Surrogate-model predictions

| Formula | Theory | Remark | Interface separation energy [J/m²] |
|---|---|---|---|
| I4/mmm Sr2ZnN2(110) on P-6m2 InSe(0001) | ML-estimated r2SCAN+rVV10 | - | 0.37 |
| Im-3m Na(100) on a Pnma Ca2Si(100) substrate | ML-estimated r2SCAN+rVV10 | this method failed a lab check: work of separation | 0.65 |
| I4/mcm Hf2Ge(211) on P63mc BeO(11-20) | ML-estimated r2SCAN+rVV10 | this method failed a lab check: work of separation | 0.78 |
| P-3m1 MgCl2(0001) on a P-31m InSiTe3(0001) substrate | ML-estimated r2SCAN+rVV10 | - | 0.19 |